| Crystal | Symmetry | Method | Hole effective mass mh* in the (001) plane [m₀] |
|---|---|---|---|
| Rb2HfCl6 (rubidium hafnium chloride) | P31c, trigonal | ML-r2SCAN+rVV10 | 4 |
| RbReO4 (rubidium perrhenate) | I41/amd, tetragonal | ML-r²SCAN | 8 |
| FrVSe2 | R-3m, rhombohedral | ML-r²SCAN | 1.8 |
| InCoPF6 | P3, trigonal | ML-r2SCAN+U+rVV10 | 4 |
| SnGeSi2 | I-42d, tetragonal | ML-r²SCAN | 0.25 |
| Rb2KCoOF5 | I4mm, tetragonal | ML-r2SCAN+U | 11 |
| AgZn2YSe4 | I-42m, tetragonal | ML-r2SCAN+rVV10 | 1.2 |
| CsLi2YCl6 | R3, rhombohedral | ML-r2SCAN+rVV10 | 7 |
| Fr3MgBa2Br9 | P63/m, hexagonal | ML-r2SCAN+rVV10 | 5 |
| BaSnN2 | P4/nmm, tetragonal | ML-r²SCAN | 1.1 |
| Na5Mg4TcI2O18 | P41 | ML-r²SCAN | 21 |
| CsTl2Co2F11 | R3, rhombohedral | ML-r2SCAN+U | 24 |
| KLiSnF6 | P312, trigonal | ML-r²SCAN | 30 |
| Ga2S3 | P3m1 | ML-r2SCAN+rVV10 | 1.3 |
| Nd3CoGaS7 | P63, hexagonal | ML-r²SCAN | 7 |
| Cs3MgPb2Cl9 | P-3m1, trigonal | ML-r2SCAN+rVV10 | 0.8 |